Estimates, from a fitted model

compound | ML-estimated highest phonon frequency [cm-1]
Na2Eu2W5O19 (sodium europium tungsten oxide): 960
Ag2OsBr6: 238
Ca4Ta2CdWO13: 900
Ca2FeWO6 (calcium iron tungsten oxide): 801
LuGa2 intermetallic: 244
K4Sb2Se5: 232
K2Hg3S4 (potassium mercury sulfide): 335
SnH7C0.01Cl3O3.99: 3146
GaO: 635
Ba0.4Sr0.6O: 302
Bi0.71K1.29O3 [Pm-3m]: 685
NaCrPb2O6 (sodium chromium lead oxide): 893
Rb0.99Na0.01Tl0.9Br3: 170
Re2WO6 (rhenium tungsten oxide): 809
C0.85Si0.15O2: 1962
CuHfAs2 (copper hafnium arsenide): 230
Rb6Tl2Re3F29: 714
SnCrO2 [R-3m]: 604
GdTmI6 (gadolinium thulium iodide): 174
CaB0.98O0.02: 738
Cr1.227Al0.75V0.014O3 (chromium aluminum vanadium oxide): 769
Dy2PdGe2 (dysprosium palladium germanide): 228
NiS1.8Se0.2: 459
N2NbOPr: 824
SmLuO3 (samarium lutetium oxide): 626
LiMnSi2O6 [C2/c]: 1062
KNOSi: 1107
GaP0.75As0.25: 374
Hf0.5Zr0.5SiO4: 1029
AgAs(PS3)2: 578
Ca9P8O29: 1158
Li6Al3Ir3Br3N7: 820